Approximate values from a learned model for known or invented materials.

| crystal | symmetry | system | theory | remark | result |
|---|---|---|---|---|---|
| In3AsS3 | R3m, #160 | - | ML-r²SCAN | - | bulk elastic modulus 37 GPa |
| Ta(Na) alloy at 450 K | - | - | ML-r²SCAN | - | free energy of grain boundary segregation -1.0 eV |
| Sb(0001) deposited on polar orthorhombic hafnia-type ZrO2(210) | - | - | ML-r2SCAN+rVV10 with HSE06 band edges | - | n-type SBH 2.5 eV |
| Ge2CdSnCl8 | C2, #5 | - | ML-r2SCAN+rVV10 | - | effective mass of holes 1.6 m_e |
| PdUS3 | Pnma, #62 | - | ML-r²SCAN | - | intraband plasma frequency 0.3 eV |
| BaGe2As2 | P4_2mc, #105 | Te(As) center | ML-HSE06 | further charges may be stable | ε(0/+) − E_v 0.7 eV |
| GeYBS4 | P21/m | (001) surface, from the bulk band edges | ML-HSE06 | - | valence band maximum below the vacuum level 6.2 eV |
| CaMgI2Cl2 | P2/m, #10 | - | ML-r2SCAN+rVV10 | - | bulk elastic modulus 18 GPa |
| monolayer ZrS3 on Cd(10-10) | - | - | ML-r2SCAN+rVV10 | - | unrelaxed separation energy per unit area 0.4 J/m² |
| CrO3 | R-3, #148 | (01-15)-oriented surface, from the bulk band edges | ML-r2SCAN+U+rVV10 | - | valence band maximum below the vacuum level 8.8 eV |
| RuIr8 | I4/mmm, #139 | - | ML-r²SCAN | - | predicted band gap 0.0 eV |
| Zn2AlPSe2 | R3m | temperature: 300 | ML-r2SCAN+rVV10 | - | directionally averaged lattice thermal conductivity κ_l at room temperature for a monoisotopic composition (Peierls–Boltzmann equation, r2SCAN) 20 W/m·K |